Machine-learning estimates for possibly hypothetical materials (not calculations):

tetragonal CrAlPt6 intermetallic (P4/mmm, No. 123), (111) facet / ML-r2SCAN meta-GGA / surface formation energy 2.10 J m⁻²
Al0.0625Ga0.9375As–In0.75Ga0.25As0.3125P0.6875 heterointerface, coherently strained to (001)-oriented GaAs / ML-HSE06 + SOC (remark: this method failed a lab check) / CBO (In0.75Ga0.25As0.3125P0.6875 relative to Al0.0625Ga0.9375As) -0.24 eV
orthorhombic Ti6Si (titanium silicide) (Cmcm, No. 63) / ML-r2SCAN meta-GGA / formation energy -0.26 eV/atom
monoclinic KAgCoCl4 (potassium silver cobalt chloride) (P21/m, No. 11) / ML-r2SCAN+U+rVV10 / electron effective mass m* 21.6 m0
B45.2O29.1N25.8 glass / ML-r2SCAN+rVV10 (remark: a learned potential made the glass) / E-modulus 85 GPa
EuFI (P4/nmm) / ML-r2SCAN+rVV10 / hole eff. mass 41 m0
orthorhombic Ni13Al3 intermetallic (Amm2, No. 38) / ML-r2SCAN meta-GGA / formation energy -0.27 eV/atom
amorphous SiO0.44N1.04 on top of 4H-SiC / ML-r2SCAN with hybrid band edges (remark: a learned potential made the glass; this method failed a lab check) / electron tunneling barrier 1.95 eV
TiAl(101)/SrF2(111) stack / ML-r2SCAN+rVV10 (remark: this method failed a lab check) / work of separation W_sep 0.59 J m⁻²
In0.5625Ga0.4375As0.0625P0.9375–AlAs0.8125P0.1875 heterointerface, coherently strained to (001)-oriented GaAs / ML-HSE06 + SOC (remark: this method failed a lab check) / VBO (In0.5625Ga0.4375As0.0625P0.9375 relative to AlAs0.8125P0.1875) 0.22 eV
Sr0.5Pb0.5TiO3–SrTi0.75Ge0.25O3 heterointerface, coherently strained to (001)-oriented La0.5Y0.5Ga0.25Sc0.75O3 / an ML model of a dielectric-dependent hybrid + SOC (remark: this method failed a lab check) / CBO (SrTi0.75Ge0.25O3 relative to Sr0.5Pb0.5TiO3) 0.13 eV
La26Si12.2O58.7N3.1 glass / ML-HSE06 hybrid DFT (remark: a learned potential made the glass) / predicted bandgap energy with band tails included 4.82 eV
tetragonal SmBi2O4Cl (P4/mmm, No. 123), antisite Sm on the Cl sublattice / ML-r2SCAN with HSE06 band edges (remark: further charges may be stable; 4f levels left out) / (0/-) defect level above the top of the valence band 2.60 eV
Sc5Sn (Cmcm), (010) surface / ML-r2SCAN meta-GGA / *CO adsorption energy ΔE from r2SCAN -3.67 eV
tetragonal LiBeGa4As5 (lithium beryllium gallium arsenide) (I-4, No. 82) / ML-HSE06 hybrid DFT / predicted band gap 1.62 eV
monoclinic Mg2CdS3 (magnesium cadmium sulfide) (Cc, No. 9), antisite S on the Cd sublattice / ML-HSE06 hybrid DFT (remark: further charges may be stable) / (0/-) defect level above the top of the valence band 2.25 eV
triclinic Sr8TlCr7F40 (strontium thallium chromium fluoride) (P1, No. 1) / ML-r2SCAN+U / formation energy -3.51 eV/atom
Bi(0001)/WC-terminated W2C(110) stack / ML-r2SCAN+rVV10 (remark: this method failed a lab check) / work of separation W_sep 1.62 J m⁻²
tin in cobalt at 500 K / ML-r2SCAN meta-GGA / GB segregation free energy -0.65 eV
PdTe(0001)/InN(10-10) junction / ML-r2SCAN+rVV10 (remark: this method failed a lab check) / work of separation W_sep 1.58 J m⁻²
tetragonal RbLiS (rubidium lithium sulfide) (P4/nmm, No. 129), at 300 K / ML-r2SCAN+rVV10 / monoisotopic lattice thermal conductivity 2.78 W/mK
triclinic Si39BC39Sb (P1, No. 1) / ML-r2SCAN meta-GGA / G-modulus 197 GPa
Na2Cu2ThS4 (C2/m), Cu vacancy / ML-HSE06 hybrid DFT (remark: further charges may be stable) / (0/-) defect level above the top of the valence band 0.08 eV
wurtz-stannite Cu2MgSiS4, (110) facet, from the bulk band edges / ML-r2SCAN meta-GGA / valence band maximum below the vacuum level 5.03 eV
Ag(110)/ε-GaSe(0001) junction / ML-r2SCAN+rVV10 (remark: this method failed a lab check) / work of separation W_sep 0.56 J m⁻²
hexagonal Sn4CuGaBi3 intermetallic (P-6m2, No. 187) / ML-r2SCAN meta-GGA / predicted band gap 0.00 eV
monoclinic Sr2SnSe4 (strontium tin selenide) (P21/c, No. 14) / ML-r2SCAN+rVV10 / predicted band gap 1.74 eV
K10.9W10.2Sn9.8Zn6.8O62.3 glass / ML-r2SCAN meta-GGA (remark: a learned potential made the glass) / static relative permittivity ε_r 10.7
NbS2Br2 (2L) / ML-r2SCAN+rVV10 (remark: this method failed a lab check) / ideal work of separation 0.224 J m⁻²
Rb3AgSi4 (Pmmn) / ML-HSE06 hybrid DFT / ion-clamped dielectric constant 6.67
SrSnO3(010)/CaSc2O4(001) heterojunction / ML-r2SCAN+rVV10 with HSE06 band edges / VBO (SrSnO3 relative to CaSc2O4) -0.43 eV
Ga25.3Mg18.3O56.3 glass / ML-r2SCAN meta-GGA (remark: a learned potential made the glass) / static relative permittivity ε_r 10.8